Zn(0001) coating on zircon-type YVO4(100) / ML-r2SCAN+rVV10 with HSE06 band edges / ΦBn: 0.29 eV
Cs1 F2 H1 (No. 140), (001) surface, from the bulk band edges / ML-HSE06 / IP: 8.25 eV
Ge1 Rh1 S1 (No. 14) / ML-HSE06 / predicted band gap: 0.90 eV
amorphous Zr52Ca26Hf22 oxide / ML-r2SCAN+rVV10 (remark: a learned potential made the glass) / material density: 5.75 g/cm³
Tb2O2Se (P-3m1), neutral Tb vacancy, Tb-rich / ML-r²SCAN / E_form: 10.90 eV
melt-quenched amorphous Bi2O3–ZrO2–TeO2 (49.3 mol% Bi2O3, 29.9 mol% ZrO2, 20.9 mol% TeO2) / ML-r2SCAN+rVV10 (remark: a learned potential made the glass) / material density: 7.39 g/cm³
Ag1 Ca1 Sb1 Te3 (No. 11), substitutional Se on the Sb site, at the chemical potential limit most favorable to the defect / ML-r2SCAN+rVV10 with HSE06 band edges (remark: further charges may be stable) / defect formation energy at mid-gap: 1.22 eV
Ga1 Nd4 S9 Sb1 (No. 41) / ML-r2SCAN+rVV10 / shear modulus: 29.7 GPa